Surrogate-model predictions

crystal & space group & case & theory & stabilization energy of the pair in O_P(0) + Sc_In(0) → O_P–Sc_In(0) [eV] \\
\hline
zinc-blende InP & F-43m & O occupying one P site in the first coordination shell of Sc on the In sublattice & ML-estimated HSE06 & 0.4 \\